Estimates only: a machine-learned model predicted what each named method would give, and no value below is a calculation or measurement. Some random noise has been added.

The estimated r2SCAN number for the interface segregation energy of Ga on a host lattice site at the junction of Mo and Ge(001) (remark: an idealized interface) is -0.92 eV.
Estimated HSE06 predicts the binding energy (drop in energy from two distant neutral defects to one neutral pair) for the nearest-neighbour configuration of Mn at an interstitial site and one As atom in place of a host Ge atom in germanium to be about 0.7 eV.
[estimated HSE06] The full dissociation energy (cost of separating the cluster into a vacancy and individual dopants, all neutral) for a vacant site bordered by one Sb and one As in substitutional positions in germanium is 3.2 eV.
If you need the complex binding energy (sum of the two neutral formation energies minus that of the neutral pair) for germanium containing Fe at a site normally held by Ge and substitutional Bi as nearest neighbours, estimated HSE06 gives 1.2 eV.
The table lists the estimated r2SCAN energy of segregation (dopant at the optimal interface site minus dopant in the semiconductor) for As on the Ge sublattice placed at the CoSi2-on-Ge(111) interface (remark: an idealized interface) as -1.3 eV.
For the 1NN complex of Co on a host lattice site with interstitial N in silicon, we find the estimated HSE06 pair binding strength (energy by which the neutral pair lies below its separate neutral constituents) to be 1.8 eV.
Note that the estimated HSE06 binding energy (separated minus paired, all defects neutral) for SiGe, ordered as zinc blende (the real alloy is random) with Mn at an interstitial site sitting right next to interstitial vanadium is 1.8 eV.
For Cr at an interstitial site with the W_Ge substitutional defect as its nearest neighbour in SiGe, ordered as zinc blende (the real alloy is random), we find the estimated HSE06 association energy (energy released on pairing, with all species neutral) to be 1.70 eV.
Density functional theory with estimated HSE06 puts the complex binding energy (sum of the two neutral formation energies minus that of the neutral pair) for a vacancy left by a missing Ge atom with Be on the Ge sublattice as its nearest neighbour in GeO2 (P3121) at 3.21 eV.
Estimated HSE06 | Si (Fd-3m) containing an extra Ag atom between lattice sites attached to a cluster of one Mg substituted next to a vacancy | neutral-interstitial binding energy | about 3.14 eV
Question: For silicon containing one Au atom in an interstitial position attached to a monovacancy with three Sn substituted in its first shell, what is the interstitial detachment energy (cost of moving the added interstitial far from the cluster, all species neutral) in estimated HSE06? Answer: 3.6 eV.
Within estimated r2SCAN, the relaxed film-substrate work of separation for the Sn(100)/GaN(10-10) (wurtzite structure) boundary decorated with N impurities at 7.8e14 cm⁻² (remark: not checked against measurements) comes to 1.52 J/m2.
According to estimated r2SCAN, the dopant segregation energy (best interface site relative to the semiconductor interior, negative if the interface is preferred) for Ru (hcp) on SiGe(110) with an interstitial Pt atom at the interface (remark: an idealized interface) equals -1.5 eV.
For the Ti interstitial bound to the Al2V complex in silicon, the estimated HSE06 interstitial trapping energy (energy before capture minus energy after, neutral charge states throughout) is 2.33 eV.
